Calculated results with some random noise added

[approximate HSE06 hybrid DFT] HfO2 in Pca21, Sr on Hf's site next to Ta on Hf's site: pair binding energy for Fermi level in the middle of the gap (positive means attraction) = 0.45 eV
[approximate HSE06 hybrid DFT] monoclinic ZrO2 in #14, hafnium–calcium defect pair (Hf_Zr–Ca_Zr) (remark: the host may rearrange around Ca_Zr–Hf_Zr(0); the host may rearrange around Ca_Zr(0)): pair binding energy for neutral pair from neutral constituents (positive means attraction) = -0.35 eV
[approximate HSE06 hybrid DFT] GaAs, tellurium–beryllium defect pair (Te_As–Be_Ga): pair binding energy for Fermi level at the valence band maximum (positive means attraction) = 0.48 eV